Output of a DFT surrogate for materials that may not exist (not simulated directly).

crystal  theory  remark  work of separation [J/m²]
2L-TaReTe4  ML-r2SCAN+rVV10  this method failed a lab check  0.347
2L-Li2IF(H2O)  ML-r2SCAN+rVV10  this method failed a lab check  0.410
2L-TcTeO  ML-r2SCAN+rVV10  this method failed a lab check  0.345
bilayer La2GeI2 (space group 166)  ML-r2SCAN+rVV10  this method failed a lab check  0.197
2L-FePI3  ML-r2SCAN+rVV10  this method failed a lab check  0.221
2L-Hf3Se2  ML-r2SCAN+rVV10  this method failed a lab check  0.502
2L-Zr2PS2  ML-r2SCAN+rVV10  this method failed a lab check  0.327
2L-AgTe2I  ML-r2SCAN+rVV10  this method failed a lab check  0.316
2L-Ru3Se8  ML-r2SCAN+rVV10  this method failed a lab check  0.471
2L-LiAs2Br  ML-r2SCAN+rVV10  this method failed a lab check  0.265
bilayer HfSiSe  ML-r2SCAN+rVV10  this method failed a lab check  0.437
2L-CrSe2  ML-r2SCAN+rVV10  this method failed a lab check  0.441
2L-PbAs2Te4  ML-r2SCAN+rVV10  this method failed a lab check  0.342
2L-PdTe  ML-r2SCAN+rVV10  this method failed a lab check  0.761
2L-PtBr2  ML-r2SCAN+rVV10  this method failed a lab check  0.270
bilayer Na2Th(OH)6  ML-r2SCAN+rVV10  this method failed a lab check  0.487